Machine-learning estimates, not calculations

compound & space group & system & functional & remark & result \\
\hline
cubic Y2O3 & Ia-3 & Na on Y's site next to O on Y's site & ML-predicted DFT-HSE06 & shallow levels aren't counted & transition level above valence band (-2/-3) 3.33 eV \\
w-AlN & - & pair made of substitutional As on the N site and substitutional Zn on the Al site & ML-predicted DFT-HSE06 & shallow levels aren't counted & transition level above valence band (+4/+3) 0.41 eV \\
monoclinic Ga$_2$O$_3$ & - & pair made of substitutional As on the Ga site and substitutional Mn on the Ga site & ML-DFT-HSE06 & shallow levels aren't counted & transition level above valence band (+2/+1) 1.95 eV \\
monoclinic ordered Hf$_{0.5}$Zr$_{0.5}$O$_2$ & Pc & pair made of substitutional Cu on the Hf site and substitutional N on the O site, ordered alloy & ML-DFT-HSE06 & shallow levels aren't counted & transition level above valence band (+2/+1) 2.1 eV \\
theta-Al$_2$O$_3$ & - & pair made of substitutional Cl on the O site and substitutional Hf on the Al site & ML-DFT-HSE06 & shallow levels aren't counted & transition level above valence band (+1/0) 4.83 eV \\
beta-Si3N4 & P63/m & Al on Si's site next to Nb on Si's site & ML-estimated DFT-HSE06 & shallow levels aren't counted & transition level above valence band (+1/0) 0.03 eV \\
monoclinic HfO2 & P21/c & B on Hf's site next to Ba on Hf's site & ML-DFT-HSE06 & shallow levels aren't counted & transition level above valence band (0/-1) 0.9 eV \\
diamond-cubic Ge & Fd-3m & C on Ge's site next to Sb on Ge's site & estimated DFT-HSE06 & shallow levels aren't counted & transition level above valence band (0/-1) 0.67 eV \\
α-quartz SiO$_2$ & - & pair made of substitutional Cd on the Si site and substitutional Sr on the Si site & ML-estimated DFT-HSE06 & shallow levels aren't counted & transition level above valence band (-1/-2) 3.3 eV \\
monoclinic InGaZnO$_4$ & P2/m & pair made of substitutional Ca on the In site and substitutional Zr on the Ga site, ordered alloy & ML-estimated DFT-HSE06 & shallow levels aren't counted & transition level above valence band (+1/0) 0.17 eV \\
diamond cubic Si & Fd$\bar{3}$m & pair made of Au on a lattice site and interstitial N & ML-DFT-HSE06 & shallow levels aren't counted & transition level above valence band (0/-1) 0.73 eV \\
α-quartz GeO2 & P3121 & Cd on Ge's site next to Y on Ge's site & estimated DFT-HSE06 & shallow levels aren't counted & transition level above valence band (+1/0) 1.49 eV \\
wurtzite ZnO & P63mc & vacancy of O next to interstitial Li & ML-DFT-HSE06 & shallow levels aren't counted & transition level above valence band (+3/+1) 1.14 eV \\
2H-WSe$_2$ & - & pair made of substitutional La on the W site and interstitial Cr & ML-DFT-HSE06 & shallow levels aren't counted & transition level above valence band (+1/0) 0.43 eV \\
4H-SiC & - & pair made of interstitial Co and interstitial Cu & surrogate DFT-HSE06 & shallow levels aren't counted & transition level above valence band (+1/0) 2.08 eV \\
bixbyite In$_2$O$_3$ & - & pair made of substitutional Fe on the In site and substitutional Lu on the In site & ML-estimated DFT-HSE06 & shallow levels aren't counted & transition level above valence band (+1/0) 0.57 eV \\